Predictions of a model fitted to DFT for known or invented materials

We ran ML-DFT-r2SCAN on Ba3Sc4O9 (01-12) (No. 148) and found that its IP is 4.34 eV.

When SrSiF6 (110) (No. 216) is calculated with ML-DFT-r2SCAN, the IP is 9.59 eV.

We ran ML-DFT-r2SCAN on Ba2ZnSb2 (010) (No. 72) and found that its IP is 2.96 eV.

We ran ML-DFT-r2SCAN on the (11-2) surface of ZnSc4Hf(AsO4)6 (C2/m) and found that its IP is 7.52 eV.

When the (01-12) surface of B3O3N (R-3m) is calculated with ML-DFT-r2SCAN, the IP is 7.04 eV.

We ran ML-DFT-r2SCAN on the (0001) surface of KLiCdS2 (P3m1) and found that its IP is 3.28 eV.

We ran ML-DFT-r2SCAN on Ca3(PO4)2 (0001) (No. 148) and found that its IP is 4.95 eV.

We ran ML-r2SCAN+rVV10 on the (01-12) surface of KGa2VO6 (R32) and found that its IP is 6.48 eV.

We ran ML-DFT-r2SCAN on Tl3Ta(O2)4 (001) (No. 5) and found that its IP is 6.57 eV.

When PoTeSe (001) (No. 11) is calculated with ML-r2SCAN+rVV10, the IP is 5.39 eV.

When LaMo2RuO6 (010) (No. 52) is calculated with ML-r2SCAN+U, the IP is 3.78 eV.

When Sn6GeO8 (21-30) (No. 186) is calculated with ML-DFT-r2SCAN, the IP is 5.32 eV.

When Ca3Lu2Si3O12 (110) (No. 230) is calculated with ML-DFT-r2SCAN, the IP is 5.19 eV.

When KSbB2O6 (010) (No. 9) is calculated with ML-r2SCAN+rVV10, the IP is 6.34 eV.

We ran ML-DFT-r2SCAN on the (11-22) surface of LaHPo (P-6m2) and found that its IP is 4.45 eV.

We ran ML-DFT-r2SCAN on AlBO3 (100) (No. 14) and found that its IP is 7.45 eV.

We ran ML-r2SCAN+U on CaSeO4 (010) (No. 63) and found that its IP is 8.21 eV.

When the (100) surface of Ba3Zr2W3Se7O5 (Cmc21) is calculated with ML-DFT-r2SCAN, the IP is 3.89 eV.

We ran ML-r2SCAN+rVV10 on the (105) surface of Sr2SnS3 (Immm) and found that its IP is 4.17 eV.

We ran ML-DFT-r2SCAN on Al4AsP3 (001) (No. 121) and found that its IP is 5.67 eV.

When B2OS2 (108) (No. 129) is calculated with ML-r2SCAN+rVV10, the IP is 6.15 eV.

We ran ML-r2SCAN+U on the (110) surface of C7H13FeNO9 (P-1) and found that its IP is 4.70 eV.

We ran ML-r2SCAN+rVV10 on the (010) surface of LaGa2P3 (Cmc21) and found that its IP is 4.86 eV.

When Cu2MgTiSe4 (110) (No. 121) is calculated with ML-DFT-r2SCAN, the IP is 5.56 eV.